Formula & Symmetry & System & Functional & Remark & Result \\
\hline
orthorhombic ZrGe2(001) grown on kesterite Cu2ZnSnS4(100), lattice match 2 & - & - & ML-r2SCAN+rVV10 & this method failed a lab check & separation work 1.3 J m⁻² \\
LiPaF5 & I4_1/a, No. 88 & - & ML-r2SCAN+rVV10 & - & shear modulus 33 GPa \\
B0.52Y0.37Sr0.11O1.2N0.164 glass & - & - & ML-r2SCAN+rVV10 & a learned potential made the glass & ΔEf -3.0 eV per atom \\
P6/mmm TiB2(10-12) on Pbam Bi2Al4O9(010) & - & - & ML-r2SCAN+rVV10 & this method failed a lab check & separation work 2.4 J m⁻² \\
(102)-oriented RhPt2Cu surface & P4/mmm, No. 123 & - & an ML model of the study of adsorption in HSE06+D4 (starting from r2SCAN's structures) & - & F adsorption energy (HSE06+D4) 0.1 eV \\
Ca3MgHfSi3O12 & Ia-3 & (111) surface & ML-r2SCAN meta-GGA & - & ionization potential 5.9 eV \\
Ba9Cu2Zn4O14 & C2/m & Zn vacancy & ML-HSE06 hybrid DFT & further charges may be stable & (0/1-) thermodynamic transition level above the valence band edge 0.8 eV \\
Ca2B5O9Br & Pnn2, No. 34 & V_{O} defect & ML-DD-RSH-CAM & further charges may be stable & (0/1-) thermodynamic transition level above the valence band edge 7.5 eV \\
monolayer MoTe2 on AuAl2(111) & - & - & ML-r2SCAN+rVV10 & - & unrelaxed interfacial cleavage energy 0.6 J m⁻² \\
Y4In2O9 & P-3c1, No. 165 & - & ML-PBE0 & - & high-frequency relative permittivity 3.8 \\
P21/m HfTe3(001) on C2/c Ta2O5(100) & - & - & ML-r2SCAN+rVV10 with HSE06 band edges & this method failed a lab check & electron injection barrier 1.1 eV \\
ZrO2/Ta3Ca interface & - & - & ML-r2SCAN meta-GGA & a learned potential made the glass; this method failed a lab check & EWF 3.5 eV \\
Ga0.3125In0.6875As/MgS interface grown on InAs(001) & - & - & ML-HSE06 with spin–orbit coupling & this method failed a lab check & Ev(first layer) - Ev(second layer) 2.1 eV \\
KOsBeH7 & P1 & neutral K vacancy, K-rich & ML-r2SCAN meta-GGA & - & defect formation energy 3.5 eV \\
β-Al0.5In0.25Ga1.25O3/β-AlGa0.75In0.25O3 interface grown on β-Al1.5Ga0.5O3(−201) & - & - & an ML model of a dielectric-dependent hybrid with spin–orbit coupling & this method failed a lab check & Ec(second layer) - Ec(first layer) 0.4 eV \\
cubic SrCl2(111)/monoclinic B4C(010) interface & - & - & ML-r2SCAN+rVV10 with HSE06 band edges & - & Ev(film) - Ev(substrate) -2.4 eV \\
Al2O3/BiY interface & - & - & ML-r2SCAN meta-GGA & a learned potential made the glass; this method failed a lab check & EWF 3.4 eV \\
(0001)-oriented Mg3Ta5Nb2Ir4W3 surface & P-3m1, No. 164 & - & ML-r2SCAN meta-GGA & - & E_vac − EF 3.8 eV \\
Cu2CdSnSe2S2 & Fmm2, No. 42 & Pt_{Sn} defect & ML-r2SCAN with HSE06 band edges & further charges may be stable & (0/1-) thermodynamic transition level above the valence band edge 0.6 eV \\
(NH4)3RbSn4Cl12 & P1, No. 1 & - & ML-r2SCAN+rVV10 & - & formation energy from the elements -1.0 eV per atom \\
Ba5Nb2O10 & Ama2 & - & ML-r2SCAN meta-GGA & - & formation energy from the elements -3.1 eV per atom \\
76.4Ta2O5·18.2ZrO2·5.5La2O3 glass & - & - & ML-r2SCAN+rVV10 & a learned potential made the glass & ΔEf -3.1 eV per atom \\
Sr11Sn7As7Pd & Pnma & neutral As vacancy, As-rich & ML-r2SCAN meta-GGA & - & defect formation energy 1.7 eV \\
Sr2MgWO6 (strontium magnesium tungstate) & C2/m, No. 12 & - & ML-r2SCAN meta-GGA & - & static k value 21 \\